Approximate values from a learned model for real and hypothetical materials (not first-principles results):

Compound	Symmetry	Theory	R(633 nm) [%]
Ba2ZnPd3Ga4	P-4m2	ML-r2SCAN meta-GGA	68.2
Ti2V2Ir7Rh	Pm	ML-r2SCAN meta-GGA	61.2
La2Rh2Sc	Immm	ML-r2SCAN meta-GGA	50.6
SbCrRuZn	F-43m	ML-r2SCAN meta-GGA	48.5
monoclinic Y4Pt2Cu5	P2/m, #10	ML-r2SCAN meta-GGA	56.6
Ru6MgSn	Pm-3	ML-r2SCAN meta-GGA	69.4
Ti2Si	I4/mcm	ML-r2SCAN meta-GGA	53.4
rhombohedral Zr3Au2Al7	R-3m, #166	ML-r2SCAN meta-GGA	56.8
cubic CoW3	Fm-3m, #225	ML-r2SCAN meta-GGA	58.7
hexagonal Hf3Ti3ZnTe2	P-62m, #189	ML-r2SCAN meta-GGA	54.8
Sc4CuPtAl2	R-3m	ML-r2SCAN meta-GGA	48.0
In4Ge2TeO	Pmmn	ML-r2SCAN+rVV10	43.7